Calculated results with some random noise added

## monoclinic HfO2, nearest-neighbor pair of interstitial F and Ca replacing a Hf atom
approximate HSE06 results
remark: Ca_Hf–F_i(-1) can rearrange into a lower defect; the host may rearrange around Ca_Hf–F_i(-1); Ca_Hf–F_i can rearrange into a lower defect; the host may rearrange around Ca_Hf(0); F_i can rearrange into a lower defect
binding energy for Ca_Hf(0) + F_i(-1) → Ca_Hf–F_i(-1): 1.87 eV

## monoclinic ZrO2, V_Zr defect and a vacant O site on neighbouring sites
approximate HSE06 results
remark: the host may rearrange around v_O–v_Zr(+1); the host may rearrange around v_Zr(-1); v_Zr can rearrange into a lower defect
binding energy associated with v_O(+2) + v_Zr(-1) → v_O–v_Zr(+1): 1.42 eV

## wurtzite GaN (space group P63mc), Ge_Ga-F_i pair
approximate HSE06 results
remark: F_i can rearrange into a lower defect
binding energy (attraction positive) for Ge_Ga(+1) + F_i(+1) → Ge_Ga–F_i(+2): -0.52 eV

## diamond cubic Si (space group Fd-3m), C on Si's site next to Sb on Si's site
approximate HSE06 results
fixed-charge binding energy for C_Si(0) + Sb_Si(+1) → C_Si–Sb_Si(+1): 0.12 eV

## low quartz (SiO2), Ge_Si-O_i pair
approximate HSE06 results
binding energy (positive if they attract) (Ge_Si(0) + O_i(-2) → Ge_Si–O_i(-2)): 0.86 eV